Estimated by a model fitted to DFT

[ML-r2SCAN+rVV10] MoSi2(101)/TaNi2(110) junction: work of separation = 4.35 J/m2
[ML-r2SCAN+rVV10] V2AlC(0001)/Mg(10-11) junction: work of separation = 2.95 J/m2
[ML-r2SCAN+rVV10] Fd-3m Bi2Ru2O7(111) on P63mc CdSe(10-10) (remark: this method failed a lab check: work of separation): work of separation = 0.65 J/m2
[ML-r2SCAN+rVV10] MgSe2(100)/LiH(100) junction: work of separation = 0.38 J/m2
[ML-r2SCAN+rVV10] Cs2PbCl6(110)/Cu2GeS3(010) junction: work of separation = 0.41 J/m2
[ML-r2SCAN+rVV10] Cu2HgSiTe4(001)/cubic CdS(100) junction: work of separation = 1.2 J/m2
[ML-r2SCAN+rVV10] Pt3Si(11-1)/t-HfO2(101) junction (remark: this method failed a lab check: work of separation): work of separation = 1.15 J/m2
[ML-r2SCAN+rVV10] Fm-3m Co(100) on R-3m NaYS2(10-14) (remark: this method failed a lab check: work of separation): work of separation = 1.37 J/m2
[ML-r2SCAN+rVV10] I4/mcm Pt3Ge(112) on Im-3m K(110): work of separation = 1.72 J/m2
[ML-r2SCAN+rVV10] Rb2S(110)/Bi2SiO5(100) junction: work of separation = 0.85 J/m2
[ML-r2SCAN+rVV10] Pm-3n V3Si(100) on P-31m CdAs2O6(10-12) (remark: this method failed a lab check: work of separation): work of separation = 3.83 J/m2
[ML-r2SCAN+rVV10] SnS(100)/KErS2(0001) junction: work of separation = 0.27 J/m2